## PtSb2Se6 (C2/m), (40-3) surface
ML-r²SCAN+rVV10 results
γ$_{surf}$: 0.27 J/m^2

## a-Ga$_{17}$Ge$_{29}$As$_{14}$S$_{40}$ (at.%)
ML-r²SCAN+D3 results
remark: a learned potential made the glass
formation energy E$_{f}$: -0.27 eV atom⁻¹

## Ti$_{0.8}$Nd$_{0.2}$O$_{1.9}$ deposited on 1L-MoS$_{2}$
ML-r²SCAN with hybrid band edges results
remark: a learned potential made the glass; this method failed a lab check; 4f levels left out
ΔE$_{c}$ (insulator minus the semiconductor): 1.07 eV

## iron diselenide (010) with a PtGeSe(010) overlayer
ML-r²SCAN+rVV10 results
remark: this method failed a lab check
W$_{sep}$: 0.97 J/m^2

## a-Te$_{70}$Si$_{30}$
ML-r²SCAN+D3 results
remark: a learned potential made the glass
formation energy E$_{f}$: 0.02 eV atom⁻¹

## hexagonal silicon nitride (10$\bar{1}$0) with a hafnium(0001) overlayer
ML-r²SCAN+rVV10 with HSE06 band edges results
remark: this method failed a lab check
φ$_{Bn}$: 3.03 eV

## triclinic Er$_{4}$Zr$_{3}$O$_{12}$ (P$\bar{1}$, no. 2), neutral missing O atom, oxygen-rich environment
ML-DFT-r2SCAN results
ΔE$_{f}$: 6.70 eV

## Li2La2Ti3O10 (I4/mmm)
ML-DFT-r2SCAN results
shear modulus: 78 GPa

## β-Al0.5In0.25Ga1.25O3/β-Al1.5In0.5O3 on β-Al0.25Ga1.75O3(010)
an ML model of a dielectric-dependent hybrid with spin–orbit coupling results
remark: this method failed a lab check
conduction band offset (second layer relative to the first layer): 0.57 eV

## Sr2IBr3 (R-3m)
ML-DFT-HSE06 results
predicted band gap: 5.22 eV

## rhombohedral Ni$_{2}$IrPt$_{2}$ (R$\bar{3}$m, no. 166)
ML-DFT-r2SCAN results
intraband plasma frequency: 6.07 eV

## rhombohedral Mn$_{3}$Au$_{2}$N$_{2}$ (R$\bar{3}$m, no. 166), (0001) face
ML-DFT-r2SCAN results
γ$_{surf}$: 0.84 J/m^2

## CaGe2 on AlAs(110)
ML-r²SCAN with HSE06 band edges results
remark: this method failed a lab check
φ$_{Bn}$: 0.83 eV

## Sn on amorphous ZrO2
ML-DFT-r2SCAN results
remark: a learned potential made the glass
unrelaxed W$_{sep}$: 0.48 J/m^2

## tetragonal In$_{4}$Pd$_{4}$Rh$_{8}$CN (P4/mmm, no. 123)
ML-DFT-r2SCAN results
B$_{0}$: 202 GPa

## CrSiAsO (P4/nmm)
ML-DFT-HSE06 results
predicted band gap: 0.00 eV

## cubic Cs$_{4}$CdAl$_{12}$Sb$_{6}$P$_{4}$ (I$\bar{4}$3m, no. 217)
ML-DFT-r2SCAN results
B$_{0}$: 53 GPa

## crystalline NiPt on top of hafnium oxide
ML-DFT-r2SCAN results
remark: a learned potential made the glass
unrelaxed W$_{sep}$: 1.42 J/m^2

## orthorhombic Li$_{4}$MgN$_{2}$ (Immm, no. 71), (0 3 1) face
ML-DFT-r2SCAN results
IP: 2.78 eV

## a-C$_{51}$Si$_{30}$H$_{19}$ (ρ = 2.248 g/cm³)
ML-DFT-r2SCAN results
remark: a learned potential made the glass
static relative permittivity: 9.0

## tetragonal BaUP$_{2}$S$_{8}$ (P4$_{2}$/mbc, no. 135), (1 1 0) face, from the bulk band edges
ML-r²SCAN+rVV10 results
IP: 5.55 eV

## rhombohedral Pu$_{4}$PdAg$_{2}$Ga (R$\bar{3}$m, no. 166)
ML-DFT-r2SCAN results
B$_{0}$: 67 GPa

## zinc aluminum telluride (100) with a molybdenum phosphide (10$\bar{1}$0) overlayer
ML-r²SCAN+rVV10 with HSE06 band edges results
remark: this method failed a lab check
φ$_{Bn}$: 1.15 eV

## monoclinic CaIn$_{4}$As$_{4}$S (C2, no. 5), As antisite on the S site
ML-DD-RSH-CAM results
remark: further charges may be stable
(0/-) acceptor level above the valence band: 0.08 eV